Machine-learning estimates, not calculations

| compound | space group | system | theory | result |
|---|---|---|---|---|
| monoclinic HfO2 | - | Ni interstitial immediately neighbouring the Ca_Hf substitutional defect | surrogate HSE06 | binding energy for Ca_Hf(-2) + Ni_i(+2) → Ca_Hf–Ni_i(0) 1.49 eV |
| monoclinic ZrO2 | P21/c | Cu on the Zr sublattice immediately neighbouring Si occupying one Zr site | ML-HSE06 | stabilization energy of the pair in Cu_Zr(-3) + Si_Zr(0) → Cu_Zr–Si_Zr(-3) 0.92 eV |
| hafnon, HfSiO4 | - | Ni_Hf-O_i pair | surrogate HSE06 | complex binding energy, Ni_Hf(-2) + O_i(-2) → Ni_Hf–O_i(-4) -0.76 eV |
| 4H-SiC | - | interstitial Cr directly beside the Ge_C substitutional defect | surrogate HSE06 | binding energy in the neutral charge state 0.28 eV |
| bulk 2H-WS2 | - | substitutional Cl on the S site next to an interstitial Na atom | surrogate HSE06 | complex binding energy for total charge +1 -0.07 eV |
| zinc-blende GaAs | F-43m | 1NN complex of Ag on the Ga sublattice with the Sn-on-Ga substitution | ML-predicted HSE06 | neutral-state association energy 1.45 eV |
| β-Si3N4 | - | C_Si-C_i complex | estimated HSE06 | complex binding energy for total charge 0 2.98 eV |
| zinc-blende GaSb | F-43m | nearest-neighbour configuration of Al substituting for Ga and the F_i defect | ML-estimated HSE06 | binding energy (attraction positive) for Al_Ga(0) + F_i(-1) → Al_Ga–F_i(-1) 0.18 eV |